- Mg2HfO4 in C2/m, Al on Hf's site, in the growth that favours it most: ML-r²SCAN with HSE06 band edges (remark: further charges may be stable) ΔE_f(q = -1) with the Fermi energy at the VBM 3.6 eV
- strontium tellurate in Pbcn, F_O center, at the chemical potential limit most favorable to the defect: ML-r²SCAN with HSE06 band edges (remark: further charges may be stable) ΔE_f(q = -1) with the Fermi energy at the VBM 4.2 eV
- Mo2SeO3 in P3m1, H_i center, at the chemical potential limit most favorable to the defect: ML-r²SCAN+rVV10 with HSE06 band edges (remark: further charges may be stable) ΔE_f(q = -1) with the Fermi energy at the VBM 3.5 eV
- copper antimony disulfide in Pnma, H_i center, at the chemical potential limit most favorable to the defect: ML-r²SCAN+rVV10 with HSE06 band edges (remark: further charges may be stable) ΔE_f(q = -1) with the Fermi energy at the VBM 2.6 eV